Machine-learning estimates for known or invented materials (not simulated directly)

ML-r²SCAN+rVV10 gives H14C7IBrO3 in P3m1 an electron mass (along c) of 3.8 m_e. ML-r2SCAN meta-GGA predicts that SnMg2Nd2Ge in C2/m has a wavelength (dip in reflectance) of 567 nm. ML-r2SCAN meta-GGA gives Sn2ScHf in C2 a Young's modulus of 118 GPa. ML-DFT (PBEsol) gives Fe6NbTiSi8 in P3 a lead of parallel spins over the best other order of -1 meV per magnetic atom.